A fitted model's guesses:

Calculations on P0.8B0.2O1.5 on GaN with ML-r2SCAN with hybrid band edges (remark: a learned potential made the glass; this method failed a lab check) yield an electron barrier of 4.81 eV.
Calculations on Al0.9Ba0.1O1.45 on 4H-SiC with ML-r2SCAN with hybrid band edges (remark: a learned potential made the glass; this method failed a lab check) yield an electron barrier of 0.97 eV.
With ML-r2SCAN with hybrid band edges, we obtain for Al0.7Mg0.3Se0.98N0.25 on GaN (remark: a learned potential made the glass; this method failed a lab check) an electron barrier of 1.36 eV.
With ML-r2SCAN with hybrid band edges, we obtain for Zn0.6Ho0.4O1.2 on Si (remark: a learned potential made the glass; this method failed a lab check; 4f levels left out) an electron barrier of 0.17 eV.
Calculations on P0.8B0.2O2.3 on GaN with ML-r2SCAN with hybrid band edges (remark: a learned potential made the glass; this method failed a lab check) yield an electron barrier of 4.89 eV.
With ML-r2SCAN with hybrid band edges, we obtain for Nd0.8B0.2O1.5 on Si (remark: a learned potential made the glass; this method failed a lab check; 4f levels left out) an electron barrier of 1.98 eV.
Calculations on amorphous N0.7Ta0.3O2.5 on GaN with ML-r2SCAN with hybrid band edges (remark: a learned potential made the glass; this method failed a lab check) yield an electron barrier of 1.79 eV.
With ML-r2SCAN with hybrid band edges, we obtain for Tm0.8Tb0.2O1.5 on monolayer MoTe2 (remark: a learned potential made the glass; this method failed a lab check; 4f levels left out) an electron barrier of 2.69 eV.
With ML-r2SCAN with hybrid band edges, we obtain for Mg0.6Hf0.4O1.4 on monolayer WSe2 (remark: a learned potential made the glass; this method failed a lab check) an electron barrier of 2.27 eV.
Calculations on Er0.6Sc0.4O1.5 on GaN with ML-r2SCAN with hybrid band edges (remark: a learned potential made the glass; this method failed a lab check; 4f levels left out) yield an electron barrier of 1.51 eV.
With ML-r2SCAN with hybrid band edges, we obtain for Si2Y2O7 on monolayer MoS2 (remark: a learned potential made the glass; this method failed a lab check) an electron barrier of 3.02 eV.
With ML-r2SCAN with hybrid band edges, we obtain for Ta0.9Sc0.1O2.06N0.23 on Si (remark: a learned potential made the glass; this method failed a lab check) an electron barrier of 0.55 eV.
Calculations on Hf0.8Ca0.2O1.8 on monolayer MoTe2 with ML-r2SCAN with hybrid band edges (remark: a learned potential made the glass; this method failed a lab check) yield an electron barrier of 2.28 eV.
Calculations on amorphous Al0.8Ta0.2O1.7 on monolayer WSe2 with ML-r2SCAN with hybrid band edges (remark: a learned potential made the glass; this method failed a lab check) yield an electron barrier of 1.20 eV.
With ML-r2SCAN with hybrid band edges, we obtain for Ba0.7In0.3O1.15 on 4H-SiC (remark: a learned potential made the glass; this method failed a lab check) an electron barrier of -0.79 eV.
Calculations on Mg0.5Si0.5O0.91N0.39 on monolayer MoTe2 with ML-r2SCAN with hybrid band edges (remark: a learned potential made the glass; this method failed a lab check) yield an electron barrier of 2.19 eV.
With ML-r2SCAN with hybrid band edges, we obtain for Ta0.6Y0.4O2.1 on 4H-SiC (remark: a learned potential made the glass; this method failed a lab check) an electron barrier of 0.28 eV.
Calculations on Hf0.8Ti0.2O1.22N0.52 on InGaAs2 with ML-r2SCAN with hybrid band edges (remark: a learned potential made the glass; this method failed a lab check) yield an electron barrier of 1.78 eV.
Calculations on amorphous Mg0.7Sc0.3O1.15 on 4H-SiC with ML-r2SCAN with hybrid band edges (remark: a learned potential made the glass; this method failed a lab check) yield an electron barrier of 0.24 eV.
Calculations on HfMgO3 on Ge with ML-r2SCAN with hybrid band edges (remark: a learned potential made the glass; this method failed a lab check) yield an electron barrier of 2.83 eV.
With ML-r2SCAN with hybrid band edges, we obtain for amorphous Sc2O3 on Ge7Sn (remark: a learned potential made the glass; this method failed a lab check) an electron barrier of 3.01 eV.
With ML-r2SCAN with hybrid band edges, we obtain for Nb0.6Hf0.4O2.3 on InAlAs2 (remark: a learned potential made the glass; this method failed a lab check) an electron barrier of 0.64 eV.
With ML-r2SCAN with hybrid band edges, we obtain for Ta2Zr2O9 on SiGe (remark: a learned potential made the glass; this method failed a lab check) an electron barrier of 1.21 eV.
With ML-r2SCAN with hybrid band edges, we obtain for Mg2Ta2O7 on monolayer WSe2 (remark: a learned potential made the glass; this method failed a lab check) an electron barrier of 1.40 eV.